Approximate values from a learned model.

ML-HSE06 run on BaFS in C2/m, No. 12, (20-1) surface, from the bulk band edges finished: ionisation energy = 5.1 eV
ML-r²SCAN+U run on Bi6Fe4Mn3O21Tc in P-1, No. 2, (001) surface, from the bulk band edges finished: ionisation energy = 4.4 eV
an ML model of a dielectric-dependent hybrid with spin–orbit coupling run on β-AlIn0.25Ga0.75O3/β-Al0.75In0.5Ga0.75O3 heterojunction on a (001) β-Al1.25In0.5Ga0.25O3 substrate (remark: this method failed a lab check) finished: electron barrier from the first layer into the second layer = -0.5 eV
ML-r²SCAN run on calcium orthogermanate (Ca2GeO4) in Fd-3m, No. 227, (110) surface finished: ionisation energy = 4.7 eV
ML-RPBE run on C2FeNb4S4 in R3m, No. 160, (0001) surface finished: RPBE ΔE_ads(*H) = 0.0 eV
ML-r²SCAN run on Gd2Zr2O7 in Ama2 finished: r2SCAN electronic dielectric constant = 4.5
ML-HSE06 run on a-Ga19Te81 (remark: a learned potential made the glass) finished: predicted Eg (without band tails) = 1.2 eV
ML-r²SCAN+U run on Co5Er3O30Te5Zn4 in P-31c, No. 163 (remark: without LO-TO splitting) finished: highest phonon wavenumber at q = 0 (without LO–TO splitting) = 762 1/cm
ML-r²SCAN run on W3Pd/ZrO2, with 2 interfacial O atoms per nm² (remark: a learned potential made the glass) finished: unrelaxed work of adhesion = 3.1 J m⁻²
ML-r²SCAN+rVV10 run on Cc Cu2GeS3(010) on P63/mmc BaAgSb(0001) (remark: this method failed a lab check) finished: work of separation (WoS) = 0.8 J m⁻²
ML-r²SCAN+rVV10 run on Al8Cd6InS6Sb9 in C2, No. 5 finished: predicted energy band gap = 1.1 eV
ML-r²SCAN run on CMg23Y6 in Fm-3m, No. 225, (111) surface finished: surface energy = 0.9 J m⁻²
ML-r²SCAN run on GaGePSi in P21, No. 4, (10-2) surface finished: ionisation energy = 5.2 eV
ML-HSE06 with spin–orbit coupling run on In0.3125Ga0.6875As0.75P0.25/Ge on GaAs(110) (remark: this method failed a lab check) finished: electron barrier from the first layer into the second layer = 0.1 eV
ML-r²SCAN run on Fe32Ti52Hf9Zr7 metallic glass (remark: a learned potential made the glass) finished: dens. = 6.7 g/cm³
ML-r²SCAN+rVV10 run on Co2MnSi(111) [Fm-3m] on top of BaCu2O2(001) [I41/amd] (remark: this method failed a lab check) finished: work of separation (WoS) = 2.5 J m⁻²
an ML model of a dielectric-dependent hybrid with spin–orbit coupling run on BaZrO3/PbSnO3 on LaAl0.25Sc0.75O3(001) (remark: this method failed a lab check) finished: hole barrier from the first layer into the second layer = -0.8 eV
ML-r²SCAN run on SrAl10V12InCu12 in Cmmm finished: E_form = -0.2 eV/atom
ML-r²SCAN and r²SCAN+rVV10 run on As3Be2Hg3MgP5 in P21/c, No. 14 finished: optical dielectric constant = 13
ML-r²SCAN run on AlNNd2O3 in I4mm, No. 107 finished: ε(0) = 27
ML-r²SCAN+rVV10 run on Al2GaInSb4 in I-4, No. 82 finished: bulk modulus B = 54 GPa
ML-r²SCAN run on AlCu5 in Pmmm, No. 47 finished: Drude plasma frequency = 8.2 eV
ML-r²SCAN+rVV10 run on Ca2HgO6Sb in C2/m, No. 12 finished: E_form = -2.0 eV/atom
ML-r²SCAN+rVV10 run on a-La0.68Si0.32O1.166N0.329 (remark: a learned potential made the glass) finished: Young's modulus = 83 GPa